Formula & Symmetry & Theory & Bulk modulus [GPa] \\
\hline
Al4GaNaS8 & P-42m, #111 & ML-r²SCAN & 36.5 \\
Ho5Au2Al & I4/mcm & ML-r²SCAN & 69 \\